Surrogate-model predictions for possibly hypothetical materials (not first-principles results)

Crystal & Symmetry & System & Theory & Remark & Result \\
\hline
crystalline NbZrN2 on amorphous ZrO2 & - & - & ML-r²SCAN & a learned potential made the glass & unrelaxed work of separation 2.41 J/m2 \\
Zr-Zn-Bi compound ZrZnBi$_{2}$ & No. 59 & - & ML-r2SCAN+rVV10 & - & heat of formation -0.24 eV per atom \\
In0.1875Al0.3125Ga0.5P/GaAs0.4375P0.5625 on GaAs(110) & - & - & ML-HSE06+SOC & this method failed a lab check & valence band offset E$_{v}$(In$_{0.1875}$Al$_{0.3125}$Ga$_{0.5}$P) − E$_{v}$(GaAs$_{0.4375}$P$_{0.5625}$) -0.39 eV \\
Fe$_{14}$ZnGe (iron zinc germanide) & No. 65 & - & ML-r²SCAN & - & Drude plasma frequency 4.59 eV \\
Ba$_{3}$GaAs$_{3}$ (barium gallium arsenide) & No. 62 & - & ML-r²SCAN & - & electronic dielectric permittivity ε$_{el}$ (r2SCAN meta-GGA) 9.2 \\
a-PbAgSbTe (atomic ratio Pb:Ag:Sb:Te = 22:18:23:37) & - & - & ML-r2SCAN+rVV10 & a learned potential made the glass & modulus of elasticity 28.4 GPa \\
bilayer NbOBr$_{2}$ & - & - & ML-r2SCAN+rVV10 & this method failed a lab check & interlayer separation energy 0.226 J/m2 \\
LiTaFeGe (lithium tantalum iron germanide) & No. 216 & (100) surface plane & an ML model of the study of adsorption in HSE06 (starting from r2SCAN+rVV10's structures) & - & E$_{ads}$ of CO (HSE06) -2.74 eV \\
ZrVO$_{4}$ (zirconium vanadium oxide) & No. 12 & - & ML-HSE & - & high-frequency dielectric constant ε$_{∞}$ 4.24 \\
interface between largely disordered Hf$_{3}$Pb and a-HfO$_{2}$, interfacial oxygen 4.5 nm⁻² & - & - & ML-r²SCAN & a learned potential made the glass; this method failed a lab check & effective work function 3.54 eV \\
ScAu$_{3}$O$_{6}$ (scandium gold oxide) & No. 52 & (111) surface plane & ML-r²SCAN & - & valence band maximum below the vacuum level 6.56 eV \\
In$_{0.8125}$Al$_{0.1875}$As$_{0.375}$P$_{0.625}$/AlP$_{0.3125}$As$_{0.6875}$ heterojunction grown on GaAs(001) & - & - & ML-HSE06+SOC & this method failed a lab check & conduction band offset E$_{c}$(AlAs$_{0.6875}$P$_{0.3125}$) − E$_{c}$(In$_{0.8125}$Al$_{0.1875}$As$_{0.375}$P$_{0.625}$) 0.06 eV \\
a-Te–Nb–Bi–O (20.3 at.% Te, 6.7 at.% Nb, 6.3 at.% Bi and 66.7 at.% O) & - & - & ML-r2SCAN+rVV10 & a learned potential made the glass & density 5.94 g/cm3 \\
a-Zr–Ti–O (26.3 at.% Zr, 7 at.% Ti and 66.7 at.% O) & - & - & ML-r2SCAN+rVV10 & a learned potential made the glass & density 5.23 g/cm3 \\
monolayer InSe on In(001) & - & - & ML-r2SCAN+rVV10 with HSE06 band edges & this method failed a lab check & electron barrier height 0.14 eV \\
ScNi$_{3}$P$_{2}$ (scandium nickel phosphide) & No. 12 & (11-3) surface plane & ML-r²SCAN & - & adsorption energy of HCOO calculated with the r²SCAN functional -2.69 eV \\
Th$_{2}$Se$_{5}$ (thorium selenide) & No. 60 & Se-site As, in the growth that favours it most & ML-r2SCAN with HSE06 band edges & further charges may be stable & formation energy with the Fermi level at midgap 0.47 eV \\
bilayer PdCl$_{2}$ & - & - & ML-r2SCAN+rVV10 & this method failed a lab check & interlayer separation energy 0.258 J/m2 \\
Ba6CaBr14 & R-3 & (0001) surface & ML-r²SCAN & - & valence band maximum below the vacuum level 6.85 eV \\
ScNbB4 & Immm & (103) surface & ML-r²SCAN & - & vacuum work function 4.09 eV \\
Ta2SeS2 & P312 & - & ML-r2SCAN+rVV10 & - & heat of formation -1.12 eV per atom \\
Nb$_{8}$AlB$_{7}$O$_{32}$ & No. 121 & - & ML-HSE & - & predicted band gap E$_{g}$ 4.12 eV \\
Zn$_{3}$ZrTi$_{2}$N$_{6}$ (zinc zirconium titanium nitride) & No. 33 & (110) surface plane & ML-r²SCAN & - & valence band maximum below the vacuum level 4.85 eV \\
Na5Y4Ge4O16Cl & I-4 & C on O's site & ML-r2SCAN with HSE06 band edges & further charges may be stable & E(0/−) - E$_{VBM}$ 3.66 eV \\